Estimated by a model fitted to DFT

{"formula": "Cu", "sg": "Fm-3m", "case": "fluorine hopping via vacancies, fcc, on Cu's site, paired with a vacancy of Cu", "xc": "surrogate r2SCAN", "rate-limiting migration barrier [eV]": 0.8}
{"formula": "bixbyite In2O3", "case": "interstitial Y atom, q = +3", "xc": "ML-r2SCAN", "long-range migration barrier [eV]": 1.7}
{"formula": "hafnon, HfSiO4", "case": "Sb_int in the +5 charge state", "xc": "surrogate HSE06", "diffusion barrier [eV]": 1.95}
{"formula": "SiC", "sg": "F-43m", "case": "Sc migration by the vacancy mechanism, 3C, on Si's site, paired with a vacancy of Si, charge +3", "xc": "estimated r2SCAN", "migration energy [eV]": 5.14}
{"formula": "Si2N2O", "sg": "Cmc21", "case": "interstitial aluminum diffusion, orthorhombic, charge 0", "xc": "ML-estimated HSE06", "kinetic barrier to long-range diffusion [eV]": 0.85}
{"formula": "Al2O3", "sg": "C2/m", "case": "F migration by the interstitial mechanism, θ-phase, charge +1", "xc": "ML-predicted r2SCAN", "energy barrier for diffusion (excluding formation) [eV]": 1.39}
{"formula": "ZrSiO4", "case": "Se_i, q = +2, zircon-type", "xc": "ML-HSE06", "energy barrier for diffusion (excluding formation) [eV]": 0.78}
{"formula": "GaAs", "sg": "F-43m", "case": "Te interstitial in the 0 charge state, zinc-blende", "xc": "ML-predicted r2SCAN", "hopping barrier for long-range diffusion [eV]": 0.89}
{"formula": "germanium", "case": "diffusing W interstitials carrying total charge +3", "xc": "estimated HSE06", "energy barrier for diffusion (excluding formation) [eV]": 1.52}
{"formula": "Ir", "sg": "Fm-3m", "case": "Ag migration by the vacancy mechanism, fcc, on Ir's site, paired with a vacancy of Ir", "xc": "ML-r2SCAN", "diffusion barrier [eV]": 2.48}
{"formula": "TiO2", "case": "interstitial Zn atom in the 0 charge state, anatase", "xc": "ML-estimated HSE06", "diffusion barrier [eV]": 0.87}
{"formula": "HfO2", "case": "-5 state of the In_Hf-V_Hf pair, polar orthorhombic", "xc": "ML-predicted r2SCAN", "hopping barrier for long-range diffusion [eV]": 2.34}
{"formula": "InGaZnO4", "case": "interstitial Pt with charge 0, ordered crystalline", "xc": "estimated HSE06", "migration barrier [eV]": 1.27}
{"formula": "BN", "case": "diffusing Cr interstitials in the 0 charge state, hexagonal", "xc": "ML-predicted r2SCAN", "long-range migration barrier [eV]": 0.24}
{"formula": "GeO2", "sg": "P3121", "case": "migration of interstitial B, α-quartz, charge 0", "xc": "ML-estimated r2SCAN", "rate-limiting migration barrier [eV]": 1.78}